# Surrogate-model predictions for real and hypothetical materials

At the ML-r2SCAN meta-GGA level, Pt5RbSe (P4/mmm, #123) shows a reflectance (550 nm) of 56 %.

According to ML-r2SCAN meta-GGA, Ta3BiC2 (P63/mmc, #194) has a reflectance (550 nm) of 61 %.

At the ML-r2SCAN meta-GGA level, LaYH4 (P4/nmm, #129) shows a reflectance (550 nm) of 25 %.

According to ML-r2SCAN meta-GGA, ScGa3 (Pm-3m, #221) has a reflectance (550 nm) of 71 %.

At the ML-r2SCAN meta-GGA level, Sc4Mn3SiC6 (Cm, #8) shows a reflectance (550 nm) of 45 %.

According to ML-r2SCAN meta-GGA, SrY2SnC (P4/mmm) has a reflectance (550 nm) of 42 %.

At the ML-r2SCAN+rVV10 level, Ba3Sr2Cu10Ge5O5 (P4/mmm, #123) shows a reflectance (550 nm) of 33 %.

At the ML-r2SCAN+rVV10 level, La2PbTe (P4/mmm, #123) shows a reflectance (550 nm) of 36 %.

At the ML-r2SCAN meta-GGA level, Ac2NiC6 (Pbam, #55) shows a reflectance (550 nm) of 34 %.

According to ML-r2SCAN meta-GGA, Mg2Si3Zn (R-3m) has a reflectance (550 nm) of 51 %.

According to ML-r2SCAN+rVV10, CsNi2SPo (Pnma, #62) has a reflectance (550 nm) of 33 %.

According to ML-r2SCAN meta-GGA, PbHf3In4 (R-3m, #166) has a reflectance (550 nm) of 56 %.

At the ML-r2SCAN meta-GGA level, USbP (P4/nmm) shows a reflectance (550 nm) of 50 %.

At the ML-r2SCAN meta-GGA level, Ca3Er2Ni2 (C2/m, #12) shows a reflectance (550 nm) of 56 %.

According to ML-r2SCAN meta-GGA, La3Al5 (Cmcm, #63) has a reflectance (550 nm) of 53 %.

According to ML-r2SCAN meta-GGA, LaAuNiAl2 (I4mm, #107) has a reflectance (550 nm) of 54 %.

According to ML-r2SCAN meta-GGA, Sr2Ca2LaMgZn8 (Cmmm, #65) has a reflectance (550 nm) of 65 %.

According to ML-r2SCAN meta-GGA, La2Rh2C (Immm, #71) has a reflectance (550 nm) of 48 %.

According to ML-r2SCAN meta-GGA, Ru8BiRh2 (Fm-3m, #225) has a reflectance (550 nm) of 74 %.

At the ML-r2SCAN meta-GGA level, Pt2AuGa (P4/mmm) shows a reflectance (550 nm) of 59 %.

According to ML-r2SCAN meta-GGA, Hg5Cu4Au (P4/mmm, #123) has a reflectance (550 nm) of 64 %.

According to ML-r2SCAN meta-GGA, GeHf3Ir4 (R-3m, #166) has a reflectance (550 nm) of 48 %.

According to ML-r2SCAN meta-GGA, Hf2AlB2 (Cmmm, #65) has a reflectance (550 nm) of 47 %.

According to ML-r2SCAN meta-GGA, PdIr2Al10 (Cmcm, #63) has a reflectance (550 nm) of 57 %.